Estimated by a model fitted to DFT

WSi2 (001)/NaYS2 (10-11) stack | estimated r²SCAN+rVV10 (remark: this method failed a lab check: work of separation) | work of separation W_sep: 0.92 J/m2
Pb(001) on TiSi(210) (FeB structure) | estimated r²SCAN+rVV10 (remark: this method has passed no lab check, and failed one on pairs that react) | work of separation W_sep: 1.13 J/m2
Co2FeAl (100)/CoGe (001) stack | estimated r²SCAN+rVV10 | work of separation W_sep: 4.01 J/m2
Ag3PS4 (010)/hexagonal ZnS (10-10) stack | estimated r²SCAN+rVV10 | work of separation W_sep: 0.51 J/m2